Calculated results with some random noise added

monoclinic ZrO2 [P21/c], interstitial F | approximate HSE06 (remark: F_i(+1) can rearrange into a lower defect; the host may rearrange around F_i(0); F_i can rearrange into a lower defect) | (0/+1) thermodynamic transition level above the valence band edge 0.54 eV
monoclinic hafnium oxide [P2$_1$/c, monoclinic], N$_{O}$–Ca$_{Hf}$ pair | approximate HSE06 | (-2/0) thermodynamic transition level above the valence band edge 2.63 eV
4H-silicon carbide, H$_{i}$–Ti$_{Si}$ pair | approximate HSE06 | (-1/+1) thermodynamic transition level above the valence band edge 2.04 eV
ordered Hf$_{0.5}$Zr$_{0.5}$O$_2$ [Pc, monoclinic], N$_{O}$–La$_{Zr}$ pair, compositionally ordered alloy | approximate HSE06 | (+1/+2) thermodynamic transition level above the valence band edge 2.09 eV
α-alumina [R$\bar{3}$c, rhombohedral], O$_{i}$–Hf$_{Al}$ pair | approximate HSE06 | (+1/+2) thermodynamic transition level above the valence band edge 0.65 eV
alpha-quartz silica [P3$_2$21, trigonal], Vac$_{Si}$ defect | approximate HSE06 (remark: v_Si(-3) may not be converged; v_Si(-4) may not be converged) | (-4/-3) thermodynamic transition level above the valence band edge 5.44 eV